To the reader: each result here is what a machine-learned model estimates the named functional would give, not a calculation or measurement. Some random noise has been added.

For Hf on the Ge sublattice adjacent to N occupying one Ge site in germanium, estimated HSE06 gives the pair dissociation energy (energy needed to split the neutral pair into isolated neutral defects) as 2.73 eV.
The predicted stepwise interstitial binding energy for one Ru atom in an interstitial position bound to a monovacancy with one Te substituted in its first shell in germanium (remark: all defects neutral), using estimated HSE06, is 3.2 eV.
For the stepwise interstitial binding energy of a cluster of three Al substituted next to a vacancy in Ge after capturing an interstitial Ni atom (remark: all defects neutral), estimated HSE06 yields 2.2 eV.
Result for substitutional Ni on the Si site and Cu at a site normally held by Si side by side in SiGe, estimated HSE06 level, neutral-state binding energy: 0.3 eV.
The table lists the estimated HSE06 neutral-pair binding energy for a defect pair in SiGe, ordered as zinc blende (the real alloy is random) with Cr at a site normally held by Si next to Li at an interstitial site as 1.5 eV.
When Sn occupying one Si site paired with one Br atom in place of a host Ge atom at nearest-neighbour distance in SiGe, ordered as zinc blende (the real alloy is random) is treated with estimated HSE06, the pair binding energy (neutral charge states, negative if unbound) is 0.3 eV.
Note on a single InAs3V defect in germanium (remark: all defects neutral): overall binding energy with estimated HSE06 is about 5.5 eV.
In this work, the neutral-state binding energy for Cd occupying one Si site directly beside B at an interstitial site in SiGe (F-43m) at the estimated HSE06 level is 1.5 eV.
For the defect-pair binding energy for the Ge-on-Si substitution adjacent to Cr substituting for Si in silicon (remark: all defects neutral), the estimated HSE06 value is 0.21 eV.
For a complex of interstitial Hf and one Hf atom in an interstitial position at nearest-neighbour separation in silicon (remark: all defects neutral), we find the estimated HSE06 defect-pair binding energy to be 1.6 eV.
For a single Pt interstitial and substitutional Nb on the Si site in adjacent positions in the SiGe, ordered as zinc blende (the real alloy is random) lattice, we find the estimated HSE06 defect binding energy (pair and separate parts all uncharged, positive means bound) to be 2.5 eV.
With exchange and correlation described by estimated HSE06, the binding energy (cost of moving the two defects far apart, all species neutral) for Br occupying one Si site and a substitutional F atom on neighbouring sites in Si is 3.2 eV.
